cubic lutetium palladium telluride Lu2PdTe(110) slab (Fm-3m, no. 225) by an ML model of the study of adsorption in HSE06 (starting from r2SCAN's structures) → O adsorption energy (HSE06) -2.47 eV
rhombohedral tantalum tin rhodium sulfide Ta3Sn5Rh4S12 (R3m, no. 160) by ML-r2SCAN+rVV10 → ΔHf -0.77 eV per atom
amorphous Co5Nb7P10Si78 by ML-r²SCAN (remark: a learned potential made the glass) → density (d) 3.97 g/cm^3
amorphous Ag27S45Sb17Sn11 by ML-r2SCAN+rVV10 (remark: a learned potential made the glass) → formation energy E_f -0.18 eV per atom
orthorhombic tungsten phosphide W2P(101) slab (Pnma, no. 62) by ML-r²SCAN → workfunction 4.63 eV
LuS(100) (Fm-3m) on a CuAu3(110) (Pm-3m) substrate by ML-r2SCAN+rVV10 (remark: this method failed a lab check) → work of separation W_sep 2.37 J/m^2
P in Cu at 750 K by ML-r²SCAN → free energy of solute segregation to grain boundaries -0.84 eV
orthorhombic intermetallic Ba2MgIr2Ga (Ibam, no. 72) by ML-r²SCAN → bulk modulus B 41.4 GPa
La4Rh2Te (R-3m) by ML-r2SCAN+rVV10 → predicted band gap 0.00 eV
Hf4CuSi4 on N-terminated diamond(111) by ML-r²SCAN → interface energy 4.33 J/m^2
tetragonal silver gallium sulfide AgGaS2 (I-42d, no. 122), V_{S}, at the defect's most favorable μ limit by ML-r2SCAN with HSE06 band edges (remark: further charges may be stable) → formation energy for EF in the middle of the band gap 1.60 eV
trigonal MnSF (P3m1, no. 156) by ML-r2SCAN+rVV10 → predicted band gap 0.00 eV
monoclinic potassium strontium cadmium sulfide K2SrCd2S4(11-2) slab (C2/m, no. 12) by ML-r2SCAN+rVV10 → specific surface energy 0.47 J/m^2
LaSeF(0001) (P6_3/mmc)/RuP2(010) (Pnnm) by ML-r2SCAN+rVV10 with HSE06 band edges → valence band discontinuity ΔEv (positive if higher in LaSeF) -0.04 eV
PrCr4Ge2RuSe (Cmcm), (021) surface by ML-r²SCAN → specific surface energy 1.30 J/m^2
PtP2 (Pa-3), C on P's site by ML-DD-RSH-CAM (remark: further charges may be stable) → acceptor ionization energy (-/0) 0.00 eV